Crystal; Space group; Method; Result
ScIn4Ga5SnAu16; P3m1, No. 156; ML-HSE; estimated band gap 0.00 eV
Ti2Te2Mo2O15; P212121; ML-r2SCAN+U; modulus of elasticity in shear 37.1 GPa